Neural-network predictions for known or invented materials (not simulated directly).

Calculations on a NbSc electrode on amorphous Al2O3 with ML-DFT-r2SCAN (remark: a learned potential made the glass; this method failed a lab check) yield an effective work function of 3.5 eV.
With ML-DFT-r2SCAN, we obtain for a largely disordered CaSr electrode on amorphous HfO2 (remark: a learned potential made the glass; this method failed a lab check) an effective work function of 3.2 eV.
Calculations on a crystalline HfZrN2 electrode on amorphous Al2O3, with 2 interfacial O atoms per nm² with ML-DFT-r2SCAN (remark: a learned potential made the glass; this method failed a lab check) yield an effective work function of 3.9 eV.
Calculations on Pb3Sc on amorphous SiO2 with ML-DFT-r2SCAN (remark: a learned potential made the glass; this method failed a lab check) yield an effective work function of 3.9 eV.
With ML-DFT-r2SCAN, we obtain for an Y3Cd electrode on amorphous SiO2 (remark: a learned potential made the glass; this method failed a lab check) an effective work function of 3.3 eV.
With ML-DFT-r2SCAN, we obtain for a largely disordered PtY electrode on amorphous Al2O3 (remark: a learned potential made the glass; this method failed a lab check) an effective work function of 3.4 eV.
Calculations on an IrSc electrode on amorphous Al2O3, with 7 interfacial O atoms per nm² with ML-DFT-r2SCAN (remark: a learned potential made the glass; this method failed a lab check) yield an effective work function of 4.2 eV.
With ML-DFT-r2SCAN, we obtain for a Co3Lu electrode on amorphous Al2O3 (remark: a learned potential made the glass; this method failed a lab check) an effective work function of 3.6 eV.
With ML-DFT-r2SCAN, we obtain for a NiSc electrode on amorphous ZrO2 (remark: a learned potential made the glass; this method failed a lab check) an effective work function of 3.6 eV.
Calculations on a crystalline Ir3Ni electrode on amorphous HfO2, with 2 interfacial O atoms per nm² with ML-DFT-r2SCAN (remark: a learned potential made the glass; this method failed a lab check) yield an effective work function of 5.2 eV.
Calculations on a crystalline V3MoN4 electrode on amorphous SiO2 with ML-DFT-r2SCAN (remark: a learned potential made the glass; this method failed a lab check) yield an effective work function of 3.9 eV.
With ML-DFT-r2SCAN, we obtain for a CaMg electrode on amorphous SiO2 (remark: a learned potential made the glass; this method failed a lab check) an effective work function of 3.0 eV.
Calculations on crystalline NbTaN2 on amorphous HfO2 with ML-DFT-r2SCAN (remark: a learned potential made the glass; this method failed a lab check) yield an effective work function of 4.5 eV.
With ML-DFT-r2SCAN, we obtain for a crystalline Y electrode on amorphous Al2O3, with 4.5 interfacial O atoms per nm² (remark: a learned potential made the glass; this method failed a lab check) an effective work function of 3.2 eV.
With ML-DFT-r2SCAN, we obtain for a HfBe electrode on amorphous Al2O3 (remark: a learned potential made the glass; this method failed a lab check) an effective work function of 3.7 eV.
Calculations on a Tc3Pt electrode on amorphous HfO2 with ML-DFT-r2SCAN (remark: a learned potential made the glass; this method failed a lab check) yield an effective work function of 4.3 eV.
With ML-DFT-r2SCAN, we obtain for a NbAl electrode on amorphous Al2O3 (remark: a learned potential made the glass; this method failed a lab check) an effective work function of 3.8 eV.
With ML-DFT-r2SCAN, we obtain for a crystalline HfAlN2 electrode on amorphous HfSiO4 (remark: a learned potential made the glass; this method failed a lab check) an effective work function of 3.8 eV.
Calculations on Zr3Cd on amorphous ZrO2 with ML-DFT-r2SCAN (remark: a learned potential made the glass; this method failed a lab check) yield an effective work function of 3.7 eV.
Calculations on crystalline TaMo on amorphous Al2O3 with ML-DFT-r2SCAN (remark: a learned potential made the glass; this method failed a lab check) yield an effective work function of 4.2 eV.
Calculations on a PdTi electrode on amorphous ZrO2, with 2 interfacial O atoms per nm² with ML-DFT-r2SCAN (remark: a learned potential made the glass; this method failed a lab check) yield an effective work function of 3.8 eV.
Calculations on BaW on amorphous HfO2 with ML-DFT-r2SCAN (remark: a learned potential made the glass; this method failed a lab check) yield an effective work function of 3.3 eV.
With ML-DFT-r2SCAN, we obtain for IrRh on amorphous ZrO2 (remark: a learned potential made the glass; this method failed a lab check) an effective work function of 4.8 eV.
With ML-DFT-r2SCAN, we obtain for a Ti3N electrode on amorphous ZrO2, with 4.5 interfacial O atoms per nm² (remark: a learned potential made the glass; this method failed a lab check) an effective work function of 3.7 eV.